intermetallic BaPd2In2 (P4/nmm)
functional: ML-r2SCAN+rVV10
plasma frequency: 4.34 eV

Mg2SmNbO6 (magnesium samarium niobium oxide) (P2_1/c), (10-1) slab, from the bulk band edges
functional: ML-DFT-HSE06
remark: 4f levels left out
ionization energy: 7.58 eV